Learned estimates of DFT results for materials that may not exist:

## Sn3C2O (No. 12), (001) surface plane
ML-r²SCAN results
work function: 4.28 eV

## Fe2SnGe (No. 191), (11-24) surface plane
ML-r²SCAN results
work function: 4.41 eV

## TaMn6Ti (No. 38)
ML-r²SCAN results
predicted band gap: 0.00 eV

## Y15Al3Ni4Ag2 (No. 216)
ML-r²SCAN results
predicted band gap: 0.00 eV

## Y3Au4 (P63/m)
ML-r²SCAN results
energy of formation: -0.90 eV per atom

## TbFeSn (No. 189)
ML-r²SCAN results
resistivity at 300 K: 127 μΩ cm

## YV4N5 (No. 12)
ML-r²SCAN results
shear modulus: 158 GPa

## a-Hf-W-Bi-O (cation ratio Hf:W:Bi = 56:36:8)
ML-r2SCAN+rVV10 results
remark: a learned potential made the glass
Young's modulus: 76 GPa

## La6MnPt6Se2S23 (No. 36), at 300 K
ML-r²SCAN results
isotopically pure lattice thermal conductivity: 3.06 W/(m K)

## SrLa2SnO6 (No. 146)
ML-r²SCAN results
bulk modulus: 113 GPa

## In0.25Al0.3125Ga0.4375N/MgxZn1−xO (x = 0.25) heterojunction grown on Cd0.25Zn0.75O(10−10)
ML-HSE06 + spin-orbit coupling results
remark: this method failed a lab check
hole barrier from the first layer into the second: 0.14 eV

## BaSnO3(110) contacted by HfRu(100), fit 2
ML-r2SCAN+rVV10 with HSE06 band edges results
remark: this method failed a lab check
electron barrier: -0.77 eV

## LaScGaSnPt4 (No. 166)
ML-r²SCAN results
plasma frequency: 4.45 eV

## K7NiLa2B15O30 (No. 155)
ML-HSE results
predicted band gap: 5.48 eV

## Y2Ni4GeSn3 (P-4m2)
ML-r²SCAN results
predicted band gap: 0.00 eV

## HfY in contact with SiO2
ML-r²SCAN results
remark: a learned potential made the glass
unrelaxed work of separation: 3.14 J/m²

## 1L SnSe2 on an Os(0001) electrode
ML-r2SCAN+rVV10 with HSE06 band edges results
remark: this method failed a lab check
electron barrier: 0.32 eV

## a-Si31.3Sc3.9Mg3.5O40.5N20.9
ML-HSE results
remark: a learned potential made the glass
predicted gap with tail states: 4.30 eV

## BaZnAsF (P4/nmm)
ML-r²SCAN results
hole mass: 0.57 m_e

## amorphous Si74Ta19Mg7 oxynitride with 40% N
ML-r²SCAN results
remark: a learned potential made the glass
formation energy: -2.07 eV/atom

## ZrGa4Re6B9 (I4mm), (213) surface
ML-r²SCAN results
surface energy: 2.20 J/m²

## CuZn(110) on top of wurtzite-type AlN(10−10)
ML-r2SCAN+rVV10 with HSE06 band edges results
electron barrier: 3.08 eV

## BaSr2Ir (No. 8), (010) surface plane
ML-r2SCAN+rVV10 results
work function: 2.52 eV

## Cu5As (No. 65)
ML-r²SCAN results
bulk modulus: 144 GPa

## BeO(10-10) grown on hexagonal CuI(10-10)
ML-r2SCAN+rVV10 with HSE06 band edges results
valence offset (film less substrate): -3.46 eV

## LaZn2Ca (No. 225), (311) surface plane
ML-GGA-PBEsol results
surface energy: 0.94 J/m²

## ZrTeO4 (No. 14)
ML-r²SCAN results
static permittivity: 28.4

## HgZn2Si3As6 (No. 5), silicon monovacancy (V_Si)
ML-r2SCAN+rVV10 with HSE06 band edges results
remark: further charges may be stable
transition level above valence band (0/-1): 0.93 eV

## BaZnF4(010) grown on BaTiSi3O9(0001)
ML-r2SCAN+rVV10 with HSE06 band edges results
valence offset (film less substrate): -1.54 eV

## Ti24VCo2O51 (No. 139)
ML-HSE results
electronic permittivity: 5.56

## CuCrO4 (P-1)
ML-r2SCAN+U results
mean electron mass: 7.0 electron masses

## NaBa2LaTi4O12 (I4/mmm)
ML-HSE results
predicted band gap: 3.30 eV